Estimates, from a fitted model

For each compound: ML-estimated band gap [electronvolts]; ML-estimated formation enthalpy [eV/atom]; ML-estimated high-frequency dielectric constant; ML-estimated volume per atom [Å³]
O3WCa: 0.59, -2.63, 6.3, 11.93
Ag2Cu0.1Mg1.02Sb0.77Si0.2Se4: 1.56, -0.50, 7.9, 25.0
Lu0.45Tb0.55VO4: 3.56, -3.16, 4.0, 13.30
C8H6Br2Cl2ZnN4: 3.60, -0.13, 3.0, 14.43
Sn0.97V0.03S2: 2.02, -0.52, 7.0, 22.7
TlDyS2: 2.01, -1.66, 6.9, 25.8
Cmcm YTlAgSe3: 1.47, -1.07, 8, 25.7
K4ErSb3Se7: 1.44, -1.04, 6.8, 30.5